Output of a DFT surrogate (not simulated directly).

## Os₃Nb on a-SiO₂
ML-r²SCAN results
remark: a learned potential made the glass
ideal work of separation with unrelaxed surfaces: 1.43 J m-2

## Co₂NbSc₂ (Immm)
ML-r²SCAN results
ħω_p: 3.30 eV

## AlBCaSe₄ (P4/nbm)
ML-r2SCAN+rVV10 results
remark: without LO-TO splitting
highest Γ-point phonon frequency: 603 cm^-1

## OS₂Y₂ (Pnma)
ML-r²SCAN results
r2SCAN high-frequency relative permittivity: 5.73

## amorphous indium-arsenic-selenium (16 at.% In, 21 at.% As and 63 at.% Se)
ML-r2SCAN+rVV10 results
remark: a learned potential made the glass
density ρ: 4.87 g cm⁻³

## amorphous yttrium-arsenic-tellurium (23 at.% Y, 14 at.% As and 63 at.% Te)
ML-r2SCAN+rVV10 results
remark: a learned potential made the glass
per-atom formation energy: -0.53 eV atom⁻¹

## Al₄As₃ (R3̄m)
ML-r²SCAN results
ρ(300 K): 26.6 micro-ohm cm

## P₂SSe₂ (R3̄m)
ML-r2SCAN+rVV10 results
remark: without LO-TO splitting
highest Γ-point phonon frequency: 362 cm^-1

## Eu₂GeS₄ (P2₁/m), europium diffusion via vacancies, ion charge: 2, path: the easiest
ML-HSE06 on a learned potential's paths results
Em: 1.11 eV

## CsTh2As2P (P-3m1), (21-30) surface, from the bulk band edges
ML-r2SCAN+rVV10 results
VBM depth below vacuum: 3.99 eV

## Be₂F₃₈Pb₁₂Rb₉Sr (I4/mmm)
ML-r²SCAN results
predicted band gap: 0.33 eV

## AsBePSi (I2₁2₁2₁), Cr_Be defect
ML-HSE results
remark: further charges may be stable
transition level ε(0/-) measured from the VBM: 1.35 eV

## PS₄Sb (P1̄), F_S defect
ML-r2SCAN+rVV10 with HSE06 band edges results
remark: further charges may be stable
transition level ε(0/-) measured from the VBM: 1.61 eV

## VZr2 (P6/mmm), Zr and V on each other's sites, charge: 0
ML-r²SCAN results
site-exchange energy for two neighboring atoms: 0.77 eV

## ReSi/ZnO(101̄0) metal-semiconductor junction
ML-r2SCAN with HSE06 band edges results
remark: this method failed a lab check
Ec − EF at the interface: -0.18 eV

## In0.875Al0.125P/Al0.875Ga0.125As0.375Sb0.625 on InAs(001)
ML-HSE06+SOC results
remark: this method failed a lab check
valence band offset ΔEv (positive if lower in Al₀.₈₇₅Ga₀.₁₂₅As₀.₃₇₅Sb₀.₆₂₅): -0.41 eV